Calculated results with some random noise added

approximate r2SCAN predicts that the interstitial N atom in charge state +3 in ZrSiO4 (I41/amd) (zircon-type) has an energy barrier for diffusion (excluding formation) (in all three dimensions) of 2.17 eV.